Estimates, from a fitted model

For each compound: ML-estimated static dielectric constant; ML-estimated melting temperature T_m [K]
La0.01TiBi0.99NbO6: 90, 1500
GdNaP4O12: 6.7, 1200
CoO2Rb: 9.1, 1400
Ba2TaCd2In5O14: 21.8, 1800
TbCoS3: 18.1, 1500
BaGeWO6: 15.6, 1600
Ca0.98Zn0.02Co0.92Al0.16Te1.92O6: 10.5, 1200
Ba3HfGa4O11: 12.0, 1900